Estimated by a model fitted to DFT

rock-salt MgO, Sn occupying one Mg site in the first coordination shell of Be occupying one Mg site by estimated HSE06 (remark: shallow levels aren't counted) → distance of the 0/-1 level below the conduction band 0.3 eV
monoclinic HfO2 in P21/c, interstitial Cu atom with the K_i defect as its nearest neighbour by surrogate HSE06 → binding energy when E_F lies at mid-gap -0.02 eV
4H-SiC in P63mc, In_Si-Co_i complex by ML-predicted HSE06 (remark: shallow levels aren't counted) → transition level above valence band (0/-1) 2.98 eV
zinc-blende GaAs in F-43m, extra H atom between lattice sites immediately neighbouring Ge substituting for Ga by ML-estimated HSE06 → binding energy (positive if they attract) (Ge_Ga(+1) + H_i(+1) → Ge_Ga–H_i(+2)) -0.33 eV
rhombohedral LaAlO3 in R-3c, interstitial H next to interstitial Ni by estimated HSE06 → fixed-charge binding energy (q = +4) -0.28 eV
wurtzite BeO in P63mc, vacancy of Be next to interstitial Fe by ML-predicted HSE06 → complex binding energy, v_Be(-2) + Fe_i(-2) → v_Be–Fe_i(-4) -0.84 eV
rutile SnO2, N_O-N_O pair by ML-predicted HSE06 → energy released by the reaction N_O(0) + N_O(0) → N_O–N_O(0) 0.32 eV
wurtzite AlN, Si atom occupying an Al site paired with an Al interstitial by ML-estimated HSE06 → equilibrium binding energy at the conduction band's bottom 2.39 eV
α-Al2O3, B on Al's site next to interstitial H by ML-HSE06 (remark: shallow levels aren't counted) → transition level above valence band (+1/-1) 5.24 eV
Hf0.5Zr0.5O2 in hafnia's polar orthorhombic form, with Hf and Zr in alternate (001) planes, In_Hf-Mg_Hf pair by estimated HSE06 (remark: shallow levels aren't counted) → location of ε(-1/-3) above the valence band edge 1.53 eV
zinc-blende InP, nearest-neighbour pair of the Ge-on-In substitution and a single Se atom replacing P by surrogate HSE06 → binding energy (positive if they attract) (Ge_In(+1) + Se_P(+1) + 2 e⁻ → Ge_In–Se_P(0)) -0.37 eV
zinc-blende SiGe in F-43m, Ca at a site normally held by Ge with Sn at a site normally held by Ge as its nearest neighbour, an ordered alloy by ML-HSE06 → binding energy associated with Ca_Ge(0) + Sn_Ge(0) → Ca_Ge–Sn_Ge(0) 0.24 eV
zinc-blende ZnTe, first-neighbour pair formed by a single C atom replacing Te and the B_Zn substitutional defect by surrogate HSE06 → Fermi-level-dependent binding energy at the valence band's top 0.17 eV
wurtzite ZnO, single Ni interstitial adjacent to the Ti_Zn substitutional defect by ML-estimated HSE06 → binding energy (positive if they attract) (Ti_Zn(+1) + Ni_i(0) + e⁻ → Ti_Zn–Ni_i(0)) 0.21 eV
cubic GaSb, nearest-neighbor pair of sodium in place of one gallium atom and a cadmium atom occupying a gallium site by estimated HSE06 → stabilization energy of the pair in Cd_Ga(-1) + Na_Ga(0) + h⁺ → Cd_Ga–Na_Ga(0) 0.24 eV
alpha-GaN, interstitial Ga with one Cl atom in place of a host N atom as its nearest neighbour by surrogate HSE06 (remark: shallow levels aren't counted) → +5/+3 level, VBM-referenced 1.35 eV